Approximate values from a learned model for known or invented materials (not simulated directly)

ML-r2SCAN+rVV10 run on amorphous Ti87Al10In3 oxide (remark: a learned potential made the glass) finished: ΔEf = -3.26 eV per atom
ML-r2SCAN meta-GGA run on amorphous Ti-Ta (17 at.% Ta, balance Ti) (remark: a learned potential made the glass) finished: ΔEf = 0.13 eV per atom
ML-r2SCAN+rVV10 run on amorphous Te-Ga-As (32 at.% Ga and 4 at.% As, balance Te) (remark: a learned potential made the glass) finished: ΔEf = -0.20 eV per atom
ML-r2SCAN+rVV10 run on amorphous Sn-As-Te-In (26 at.% As, 16 at.% Te and 10 at.% In, balance Sn) (remark: a learned potential made the glass) finished: ΔEf = -0.02 eV per atom